Estimated by a model fitted to DFT

Ni(110) on a FeAs2(010) substrate was studied in surrogate r2SCAN+rVV10 (remark: this method failed a lab check: work of separation), where its work of separation equals 2.7 J m⁻².

Within surrogate r2SCAN+rVV10, ScPt(110) on a LuRh2(111) substrate is found to have a work of separation of 3.58 J m⁻².